Machine-learning estimates, not calculations

- wurtzite GaN in P63mc, Si on Ga's site next to interstitial Na: ML-estimated HSE06 binding energy for E_F pinned at the conduction band's bottom -0.49 eV
- litharge-type SnO, Mo occupying one Sn site directly beside interstitial H: surrogate HSE06 (remark: shallow levels aren't counted) +3/+2 level, VBM-referenced 0.11 eV